Machine-learning estimates, not calculations

Compound & System & Theory & Remark & (-/2-) CTL above the VBM [eV] \\
\hline
baddeleyite-type HfO2 & Be on the Hf site next to a vanadium interstitial & ML-estimated HSE06 & shallow levels aren't counted & 4.8 \\